Estimates, from a fitted model

# ML-estimated highest optical phonon frequency [cm⁻¹]; ML-estimated melting point T_m [kelvin]
Cs2Ni(WO4)2: 950 1411
CsYbF4: 460 1294
SbSe: 200 886
In2BiNdP8O26: 1200 1261
HfBr: 200 1517
Si3N3.5987S0.1113O0.22: 1100 2181
RhCs2C2 (P-3m1): 1900 1081
NdAlSb2: 260 1419
In0.79Ga0.21As: 240 1185
Ca2ZnGe4Os2O14: 880 1430
Y2TlO4: 600 1924
PN: 960 907
Co2SrO4: 690 1757
P0.9Ti0.1C: 1300 1088
Sc3Si2PdSe6: 430 1399
Ni2Cu3Ti5SrO16: 760 1806
NiBi2BaO5 (Immm): 690 1471
CdNa2GeO4: 750 1409
GaTe3: 230 874
La3PrAs4O12: 750 1478
MnMoO4·H2O: 2300 895
SrMnSb2S6: 360 1008
VCsSF4: 750 696
Sr3Sb2: 150 1695
PdS2Br: 450 650
Sn(SO4)2 (P213): 1400 928
AuNO: 1400 551
DyTeBr (P3m1): 180 1480
AlNb5Sb2: 350 2071
Yb2V3B5W3O27: 1300 1517
RuNiBiPbO6: 680 1236
Ni2Ge (dinickel germanide): 290 1310